# Machine-learning estimates for real and hypothetical materials (not first-principles results)

Compound & Symmetry & Case & Method & Mean in-plane tensile surface stress [N/m] \\
\hline
Nb3 Zr1 & R3m & (11-20) face & ML-DFT (r2SCAN) & 1.95 \\
Cr1 Ga5 Rh6 & Immm & (001) face & ML-DFT (r2SCAN) & 2.44 \\
La1 O9 V3 & P2_1/m & (010) face & ML-DFT (r2SCAN) & 0.56 \\
GeBPO5 & P3221 & (10-10) surface & ML-DFT (r2SCAN) & 0.18 \\